Output of a DFT surrogate for materials that may not exist:

When a-Te-As (14 at.% As, balance Te) is calculated with an ML model of a learned potential, the density is 5.75 g/cm³.
When amorphous Sb80Al20 oxynitride with 40% N is calculated with an ML model of a learned potential, the density is 4.98 g/cm³.
When amorphous As80Y11Sc9 oxynitride with 38% N is calculated with an ML model of a learned potential, the density is 4.31 g/cm³.
We ran an ML model of a learned potential on a-Ti₂₁.₅Si₁₃Y₂.₆O₄₃.₅N₁₉.₅ and found that its density is 3.87 g/cm³.
When a-Ta₁₅.₁Si₁₂.₁Mg₆.₄O₆₂.₄N₄ is calculated with an ML model of a learned potential, the density is 5.00 g/cm³.
When amorphous As35Ge11Si7S42Se5 is calculated with an ML model of a learned potential, the density is 3.13 g/cm³.
When amorphous Si73Ta16Sr11 oxynitride with 25% N is calculated with an ML model of a learned potential, the density is 3.65 g/cm³.
We ran an ML model of a learned potential on a-Si₂₂.₄Mg₂₁.₅O₃₅.₉N₂₀.₂ and found that its density is 2.80 g/cm³.
We ran an ML model of a learned potential on amorphous Al51Si28La21 oxynitride with 20% N and found that its density is 3.78 g/cm³.
When a-Se-Sb-S (19 at.% Sb and 9 at.% S, balance Se) is calculated with an ML model of a learned potential, the density is 4.55 g/cm³.
When amorphous Ge oxynitride with 30% N is calculated with an ML model of a learned potential, the density is 3.77 g/cm³.
We ran an ML model of a learned potential on amorphous As74Mg26 oxynitride with 10% N and found that its density is 3.70 g/cm³.
When amorphous Si48Gd41Ta7Al4 oxide is calculated with an ML model of a learned potential, the density is 4.31 g/cm³.
When amorphous Sb19Ga11S54Te16 is calculated with an ML model of a learned potential, the density is 4.19 g/cm³.
When amorphous Al57Si39La4 oxide is calculated with an ML model of a learned potential, the density is 2.77 g/cm³.
We ran an ML model of a learned potential on amorphous Ge39Si14Sb5Se30Te12 and found that its density is 4.48 g/cm³.